Machine-learning estimates, not calculations

ML-r²SCAN+rVV10 gives the Ru(0001)/Mg3Sb2(0001) interface (remark: this method failed a lab check: work of separation) a W_sep of 2.02 J m⁻². ML-r²SCAN+rVV10 predicts that the TaNi3(100)/In(110) interface has a W_sep of 2.57 J m⁻². ML-r²SCAN+rVV10 predicts that MoO2(010) (tugarinovite structure) with a Bi(0001) overlayer (remark: this method has passed no lab check, and failed one on pairs that react) has a W_sep of 0.44 J m⁻². ML-r²SCAN+rVV10 predicts that the SiO2(110) (I-42d)/LuTaO4(010) interface has a W_sep of 2.2 J m⁻².